- Ni7TiTa5Ge21(0 0 1) surface (space group I41/amd, no. 141): an ML model of the study of adsorption in HSE06+D4 (starting from r2SCAN+rVV10's structures) E_ads of COOH (HSE06+D4) -0.90 eV
- a-SiSnO4 on a 4H-SiC substrate: ML-r2SCAN with hybrid band edges (remark: a learned potential made the glass; this method failed a lab check) conduction-band offset ΔE_c (SiSnO4 minus 4H-SiC) -0.50 eV
- NiAl/Cd2SeTe (001) Schottky contact: ML-r²SCAN interfacial energy 1.25 J/m2
- TiB/ZnO (10-10) Schottky contact: ML-r2SCAN with HSE06 band edges (remark: this method failed a lab check) n-type barrier height -0.16 eV
- Zn2Ge2AsP3 (space group C2, no. 5): ML-r²SCAN ε_s 12.7
- Al5Hf20S2N3(1 0 0) surface (space group I41md, no. 109): ML-r²SCAN workfunction 3.74 eV
- amorphous Si90Ir10 oxide: ML-r2SCAN with HSE06's shift (remark: a learned potential made the glass; this method failed a lab check) estimated band gap energy by the Tauc method 5.63 eV
- Mg3GeO5 (space group Pmma, no. 51), germanium-site vacancy (VGe): ML-HSE (remark: further charges may be stable) charge-state transition level (0/-) referenced to the VBM 2.12 eV
- CaAu2Si2 (space group I4/mmm): ML-r²SCAN electrical resistivity at 300 K 13.8 μΩ-cm
- MoS2 (space group R3m), Br on S's site: ML-HSE (remark: further charges may be stable) charge-state transition level (+/0) referenced to the VBM 1.08 eV
- B2MgZrO6(0 1 0) surface (space group P21/c, no. 14): ML-r2SCAN+rVV10 IP 7.33 eV
- glassy germanium strontium oxide (Ge0.6Sr0.4O1.6): ML-r2SCAN+rVV10 (remark: a learned potential made the glass) ρ 4.45 g/cm^3